Surrogate-model predictions

cubic Li2Te(110)/cubic Cu3NbSe4(110) interface
functional: ML-r2SCAN+rVV10
work of separation: 0.61 J/m²

rhombohedral Sb(0001)/cubic Fe(110) interface
functional: ML-r2SCAN+rVV10
work of separation: 1.76 J/m²

cubic TiIr3(110)/face-centered cubic Au(100) interface
functional: ML-r2SCAN+rVV10
work of separation: 3.6 J/m²

La(001)/TiO2(001) (brookite structure) interface
functional: ML-r2SCAN+rVV10
remark: this method failed a lab check: a work of adhesion's change between two substrates
work of separation: 2.07 J/m²

TiSi2(001) (Cmcm)/monoclinic Sr2Ru3O10(100) interface
functional: ML-r2SCAN+rVV10
work of separation: 2.65 J/m²

tetragonal HfSiS(001)/cubic V3Ge(100) interface
functional: ML-r2SCAN+rVV10
work of separation: 1.86 J/m²

tetragonal CrO2(110)/rhombohedral RbHoS2(10-14) interface
functional: ML-r2SCAN+rVV10
remark: this method failed a lab check: work of separation
work of separation: 0.93 J/m²

Pm-3m TaIr3(111) on Pm-3m Pd3Sn(111)
functional: ML-r2SCAN+rVV10
work of separation: 4.48 J/m²

Pm-3m YbIn(111) on Pmmn Cu3Sn(100)
functional: ML-r2SCAN+rVV10
work of separation: 2.08 J/m²

cubic YH2(111)/hexagonal Co(0001) interface
functional: ML-r2SCAN+rVV10
work of separation: 2.36 J/m²

orthorhombic Cr3C2(001)/ε-Ni3N(0001) interface
functional: ML-r2SCAN+rVV10
work of separation: 4.71 J/m²

Cd(0001)/SiO2(110) (rutile structure) interface
functional: ML-r2SCAN+rVV10
remark: this method failed a lab check: a work of adhesion's change between two substrates
work of separation: 0.55 J/m²

TiAl(101)/CaTiO3(100) (orthorhombic perovskite structure) interface
functional: ML-r2SCAN+rVV10
remark: this method failed a lab check: a work of adhesion's change between two substrates
work of separation: 1.88 J/m²

Fm-3m Ir2P(100) on Pm-3m SrMg(100)
functional: ML-r2SCAN+rVV10
work of separation: 3.68 J/m²

rhombohedral Bi(0001)/cubic Ti2C(111) interface
functional: ML-r2SCAN+rVV10
work of separation: 2.15 J/m²

hexagonal AlB2(0001)/tetragonal Sn(101) interface
functional: ML-r2SCAN+rVV10
work of separation: 1.15 J/m²

cubic BaNbO3(100)/cubic NiMnSb(100) interface
functional: ML-r2SCAN+rVV10
work of separation: 2.67 J/m²

RuAl(110)/CdF2(111) (fluorite structure) interface
functional: ML-r2SCAN+rVV10
remark: this method failed a lab check: a work of adhesion's change between two substrates
work of separation: 1.1 J/m²

hexagonal Pd2Ge(10-10)/cubic LaRh2(100) interface
functional: ML-r2SCAN+rVV10
work of separation: 3.17 J/m²

Cu(001) on GeO2(101) (rutile structure)
functional: ML-r2SCAN+rVV10
remark: this method failed a lab check: a work of adhesion's change between two substrates
work of separation: 1.68 J/m²

hexagonal NiSb(10-10)/fcc Cu(111) interface
functional: ML-r2SCAN+rVV10
work of separation: 1.78 J/m²

orthorhombic ScSi(010)/tetragonal MnAl(001) interface
functional: ML-r2SCAN+rVV10
work of separation: 2.78 J/m²

tetragonal WSi2(001)/orthorhombic YSi(111) interface
functional: ML-r2SCAN+rVV10
work of separation: 2.43 J/m²

fluorite-type PtIn2(111)/cubic perovskite KTaO3(110) interface
functional: ML-r2SCAN+rVV10
remark: this method failed a lab check: work of separation
work of separation: 0.88 J/m²